Estimates, from a fitted model

# ML-estimated band gap [electronvolts]; ML-estimated Young's modulus [GPa]; ML-estimated average atomic volume [Å³/atom]; ML-estimated heat conductivity [W/(m K)]; ML-estimated Debye temperature θ_D [K]
KY$_{0.98}$Ho$_{0.02}$Se$_2$, 3.2 62 28.7 2.91 254
orthorhombic SbO$_2$NCl$_6$ [Immm, orthorhombic], 2.6 13.9 24.3 0.90 157
Tl$_2$SeCl$_6$, 2.5 23.4 27.1 0.56 147
Cs$_2$CuCl$_{2.87}$Br$_{1.13}$, 1.9 16.1 32.8 0.68 128
Ba4Lu3ClO8, 4.6 111 18.27 1.68 290
K$_5$SiAs$_3$, 1.3 23.5 31.1 0.95 196
Br$_3$N, 2.8 13.0 29.6 1.33 121
FeNbO$_8$Sr$_4$, 2.2 166 13.95 1.70 446
monoclinic ordered Ba$_{0.2}$Ca$_{0.8}$Se [C2/m, monoclinic], 3.6 75 28.1 3.82 284
Sb$_{0.01}$Au$_{0.99}$Cl$_3$, 1.8 15.9 26.8 1.49 127
AlAgTeSe, 2.3 47.1 26.6 0.73 194
F1.94H0.06, 5.6 8.5 14.57 1.67 157
Li$_{0.2}$Cu$_{1.8}$ZnSnS$_4$, 1.5 73 20.0 3.12 308
Cu$_3$NbS$_{3.7}$Se$_{0.3}$, 2.5 64 20.4 3.19 289
Sn$_{0.7}$Ba$_{0.3}$S, 1.9 46.3 26.7 0.80 209
Lu0.86Pr0.14VO4 [I41/amd], 3.7 139 13.21 6.8 402
K$_2$PdBr$_{3.6}$Cl$_{0.4}$, 1.7 18.2 33.2 0.95 153
BeGa$_2$Ag$_2$TeSe$_4$, 2.0 59 23.3 0.65 214
BaAg$_2$Se$_2$, 1.6 47.5 25.9 0.64 182
AuI$_3$, 1.0 18.5 37.5 0.71 104
NaBi(PSe$_3$)$_2$, 1.4 30.1 25.9 0.90 170
TbV$_2$LaO$_8$, 3.4 114 14.14 5.3 384
K$_3$V$_2$Ag$_9$S$_{11}$, 1.5 28.4 23.1 0.344 174
MgSiS$_3$, 4.1 74 19.81 2.91 390